compound & theory & remark & formation energy [eV/atom] \\
\hline
amorphous Hf43Al30Si27 oxide & ML-r2SCAN+rVV10 & a learned potential made the glass & -3.35 \\
amorphous Ga–Ti–La–O (21.2 at.% Ga, 10.6 at.% Ti, 6.1 at.% La and 62.1 at.% O) & ML-r2SCAN+rVV10 & a learned potential made the glass & -2.72 \\
amorphous Si77Mg19B4 oxynitride with 61% N & ML-r2SCAN+rVV10 & a learned potential made the glass & -1.75 \\
amorphous InTe (atomic ratio In:Te = 46:54) & ML-r2SCAN+rVV10 & a learned potential made the glass & -0.31 \\
ZrFeCo glass (atomic ratio Zr:Fe:Co = 35:34:31) & ML-DFT-r2SCAN & a learned potential made the glass & -0.04 \\
amorphous B75Mg14P6Al5 oxide & ML-r2SCAN+rVV10 & a learned potential made the glass & -2.61 \\
amorphous Al36B33S31 oxide & ML-r2SCAN+rVV10 & a learned potential made the glass & -2.55 \\
amorphous Si–Al–Y–O–N (30.6 at.% Si, 4.1 at.% Al, 2.6 at.% Y, 45.1 at.% O and 17.5 at.% N) & ML-r2SCAN+rVV10 & a learned potential made the glass & -2.44 \\
amorphous La$_{2}$B$_{3}$ & ML-DFT-r2SCAN & a learned potential made the glass & -0.29 \\
amorphous GeSbTeSe (atomic ratio Ge:Sb:Te:Se = 20:42:15:23) & ML-r2SCAN+rVV10 & a learned potential made the glass & 0.01 \\
amorphous TaGaB (atomic ratio Ta:Ga:B = 25:6:69, 1.928 g/cc) & ML-r2SCAN+rVV10 & a learned potential made the glass & -0.12 \\
amorphous Zn–Ga–Mg–O (34.1 at.% Zn, 8.2 at.% Ga, 5.8 at.% Mg and 52 at.% O) & ML-r2SCAN+rVV10 & a learned potential made the glass & -1.78 \\
NiTaSi glass (atomic ratio Ni:Ta:Si = 73:16:11) & ML-DFT-r2SCAN & a learned potential made the glass & -0.23 \\
amorphous Al96Ti4 oxide & ML-r2SCAN+rVV10 & a learned potential made the glass & -3.22 \\
amorphous N33B62H5 at 2.944 g/cm³ & ML-r2SCAN+rVV10 & a learned potential made the glass & -0.44 \\
amorphous Sn–W–Si–Al–O (20.8 at.% Sn, 4.2 at.% W, 3.9 at.% Si, 3.6 at.% Al and 67.5 at.% O) & ML-r2SCAN+rVV10 & a learned potential made the glass & -2.06 \\